Predictions of a model fitted to DFT for known or invented materials (not simulated directly).

Task: estimate the ML-r2SCAN result for La2Pt3ZnGa4 (#115).
Answer: −ε′/ε″ (633 nm) 0.38

Task: estimate the ML-r2SCAN result for Dy4MgIn3 (#160).
Answer: −ε′/ε″ (633 nm) 0.06

Task: estimate the ML-r2SCAN result for La2LuPo3 (#71).
Answer: −ε′/ε″ (633 nm) 0.02

Q: What does ML-r2SCAN give for Y8GeP3Se4 (#166)?
A: The −ε′/ε″ (633 nm) is 0.00.